Estimated by a model fitted to DFT

At the ML-predicted r2SCAN+rVV10 level, P42/nmc Nb4O5(201) on P213 PdGa(111) shows an ideal work of separation (W_sep) of 2.05 J/m^2.
At the ML-predicted r2SCAN+rVV10 level, 4H SiC(10-10) on P-3m1 SrZn2P2(10-11) shows an ideal work of separation (W_sep) of 1.29 J/m^2.
At the ML-predicted r2SCAN+rVV10 level, Im-3m W(100) on Pnma CaSnO3(001) (remark: this method failed a lab check: work of separation) shows an ideal work of separation (W_sep) of 3.73 J/m^2.
According to ML-predicted r2SCAN+rVV10, cubic CdSe(100)/BaSnO3(100) has an ideal work of separation (W_sep) of 1.16 J/m^2.
At the ML-predicted r2SCAN+rVV10 level, Ca(111)/Pm(0001) shows an ideal work of separation (W_sep) of 1.3 J/m^2.
At the ML-predicted r2SCAN+rVV10 level, Ta(110)/PtAl(111) shows an ideal work of separation (W_sep) of 4.41 J/m^2.
At the ML-predicted r2SCAN+rVV10 level, Pnma AlO2H(100) on P4mm PbTiO3(210) shows an ideal work of separation (W_sep) of 0.76 J/m^2.
At the ML-predicted r2SCAN+rVV10 level, Ta4N5(001)/Cr3Si(100) shows an ideal work of separation (W_sep) of 3.4 J/m^2.
At the ML-predicted r2SCAN+rVV10 level, P2/c InNbO4(110) on I4/mcm Ba3SiO5(112) shows an ideal work of separation (W_sep) of 1.23 J/m^2.
According to ML-predicted r2SCAN+rVV10, 1T'-MoTe2(001)/NbB(010) has an ideal work of separation (W_sep) of 2.04 J/m^2.
At the ML-predicted r2SCAN+rVV10 level, Co2FeAl(111)/Ta(111) shows an ideal work of separation (W_sep) of 5.23 J/m^2.
According to ML-predicted r2SCAN+rVV10, Pa-3 MgTe2(100) on Pnnm FeSe2(010) has an ideal work of separation (W_sep) of 0.43 J/m^2.
At the ML-predicted r2SCAN+rVV10 level, R-3 Mo3Te4(11-20) on Pnma ScAlO3(100) (remark: this method failed a lab check: work of separation) shows an ideal work of separation (W_sep) of 0.6 J/m^2.
At the ML-predicted r2SCAN+rVV10 level, Fm-3m Cu(111) on Fm-3m Ca(110) shows an ideal work of separation (W_sep) of 1.97 J/m^2.
At the ML-predicted r2SCAN+rVV10 level, Zn2SnO4(010) [spinel (110)]/CdSnAs2(110) shows an ideal work of separation (W_sep) of 1.58 J/m^2.
According to ML-predicted r2SCAN+rVV10, TiIr3(100)/PdHg(111) has an ideal work of separation (W_sep) of 3.64 J/m^2.
According to ML-predicted r2SCAN+rVV10, ScGe(010)/Sr2SnS4(010) (remark: this method failed a lab check: work of separation) has an ideal work of separation (W_sep) of 0.94 J/m^2.
At the ML-predicted r2SCAN+rVV10 level, Co2FeGa(100)/monoclinic Al2O3(100) (remark: this method failed a lab check: work of separation) shows an ideal work of separation (W_sep) of 1.12 J/m^2.
According to ML-predicted r2SCAN+rVV10, Nb5Se4(110)/AuSn(10-10) has an ideal work of separation (W_sep) of 0.99 J/m^2.
At the ML-predicted r2SCAN+rVV10 level, LaInO3(110)/CaNb2O6(100) shows an ideal work of separation (W_sep) of 1.54 J/m^2.
At the ML-predicted r2SCAN+rVV10 level, ScPt(111)/K2MgH4(001) (remark: this method failed a lab check: work of separation) shows an ideal work of separation (W_sep) of 0.88 J/m^2.
At the ML-predicted r2SCAN+rVV10 level, P4/mmm MnIr(110) on I4/m Zr5Te4(100) shows an ideal work of separation (W_sep) of 2.31 J/m^2.
According to ML-predicted r2SCAN+rVV10, P63mc MoN(11-20) on Cmcm LaRh(001) has an ideal work of separation (W_sep) of 2.79 J/m^2.
According to ML-predicted r2SCAN+rVV10, TiAl(101)/NbSi2(0001) has an ideal work of separation (W_sep) of 4.15 J/m^2.